Surrogate-model predictions

crystal, method, remark, work of separation per unit area [J/m2]
Zr3Al3C5(0001) covered by Ti3InN(100), ML-estimated r2SCAN+rVV10, -, 3.02
CaO(100) covered by PdGe(111), ML-estimated r2SCAN+rVV10, this method failed a lab check: work of separation, 1.02